Pr₃SbO₇ (Cmcm, no. 63) | ML-r²SCAN | hole polaron stabilization energy: 263 meV
CsGdZnSe₃ (Cmcm, no. 63) | ML-r²SCAN | hole polaron stabilization energy: 54 meV
SrP₂Se₃S₃ (R3, no. 146) | ML-r2SCAN+rVV10 and r2SCAN | hole polaron stabilization energy: 51 meV
Zn2Ge2Te4O7 (P21/c) | ML-r²SCAN | hole polaron stabilization energy: 70 meV